Estimated by a model fitted to DFT

Task: estimate the ML-HSE06 result for an interstitial C atom directly beside substitutional Lu on the Hf site in monoclinic HfO2 [P21/c].
Answer: charge-conserving binding energy for Lu_Hf(-1) + C_i(+1) → Lu_Hf–C_i(0) 0.53 eV

Task: estimate the surrogate HSE06 result for a nearest-neighbor pair of interstitial Na and a S_C substitution in 4H-SiC [P63mc].
Answer: binding energy (attraction positive) for S_C(+1) + Na_i(+1) → S_C–Na_i(+2) -0.25 eV